Machine-learning estimates for possibly hypothetical materials.

Q: What does an ML model of a learned potential give for SiTiO$_x$ glass (Si:Ti = 97:3)?
A: The density is 2.16 g/cm³.

Task: estimate the ML model of a learned potential result for amorphous Si21Ge10Se64Te5.
Answer: density 3.40 g/cm³

Task: estimate the ML-PBEsol result for SrPbIn2Ge8N14 (P1).
Answer: estimated band gap 1.67 eV

Q: What does ML-HSE06 give for CaCl$_2$F$_8$ (C2/m)?
A: The estimated band gap is 5.08 eV.